Surrogate-model predictions

ML-predicted r2SCAN+rVV10 run on I4/mmm VNi3(112) on I41md TaAs(101) finished: separation work = 3.83 J/m²
ML-predicted r2SCAN+rVV10 run on dititanium oxide (101̄0) [P3̄m1]/aluminum fluoride (011̄2) [R3̄c] interface (remark: this method failed a lab check: work of separation) finished: separation work = 1.42 J/m²
ML-predicted r2SCAN+rVV10 run on silver (100) [Fm3̄m]/potassium (100) [Im3̄m] interface finished: separation work = 0.84 J/m²
ML-predicted r2SCAN+rVV10 run on nickel (111) [Fm3̄m]/lead bromide (101) [Pnma] interface (remark: this method failed a lab check: work of separation) finished: separation work = 0.89 J/m²